Estimates, from a fitted model

For each compound: ML-estimated band gap [eV]; ML-estimated average atomic volume [Å³]; ML-estimated fusion temperature [K]; ML-estimated Debye temperature [kelvins]
Zn0.98Co0.02O is 3.34, 12.0, 2070, 422
CuGaS0.75Se1.25 (I-42d) is 1.95, 21, 1340, 290
RbSi0.15C2.85O3 is 2.06, 14.5, 745, 288
OH4C2Br3 is 4.27, 16.3, 316, 163
Ca0.3Sr0.7Cd2P2 is 1.43, 23, 1331, 295
WAg2Se4 is 1.64, 26, 809, 136
K0.8Fe1.6Se1.97Te0.03 is 0.58, 24, 1095, 181
Ho4Ge0.06Sn0.94Se4O4 is 1.26, 18.9, 1774, 272
CuBi3GeO7 is 2.10, 14.4, 1199, 280
ReK5O6 is 2.54, 16.9, 1126, 289
BaCeCu0.8Ag0.2S3 is 1.91, 24, 1566, 260
WAgIO3F6 is 3.21, 14.8, 554, 185
GaCr5S8 is 0.92, 17.7, 1570, 373
MgNdAsO is 1.99, 19.2, 2030, 365
GaTa3.99V0.01Se8 is 0.06, 21, 1646, 223
MoSrBa2S6 is 1.57, 26, 1473, 225
Cs2SBr6 is 2.19, 34, 811, 124
Cd3Cs2Se4 (Ibam) is 2.66, 32, 1195, 149
Zn0.97Mg0.03SnP2 is 1.59, 23, 1188, 359
Na0.4Rb0.6NbO2F is 1.96, 14.1, 1454, 394
TmRbSiS4 is 3.54, 25, 1373, 229
SnZnSrSe4 is 2.13, 28, 1214, 204
Ag2CdSnS1.34Se2.66 is 1.36, 26, 1082, 174
In5Ag3Ge3Te12Se3 is 0.81, 31, 875, 164
SrSe2Te is 1.06, 28, 1030, 192
Ba0.01Sr0.99V4O10 is 1.37, 12.9, 1413, 426
BeBr0.25Cl1.75 is 7.38, 23, 585, 215
NaRb2AsO4 is 4.96, 17.4, 1216, 275
CuBa2O2Cl2 is 2.08, 20, 1334, 263
Ga1.6Sn0.4O3 is 4.45, 11.6, 1873, 509
K1.5Rb0.5PdBr4 is 1.69, 34, 738, 142
LaTeF (P4/nmm) is 1.72, 24, 1764, 266